Values estimated by a neural network for known or invented materials (not calculations).

ML-r²SCAN predicts that Ag3Hf on amorphous ZrO2 (remark: a learned potential made the glass; this method failed a lab check) has an effective metal work function of 3.82 eV.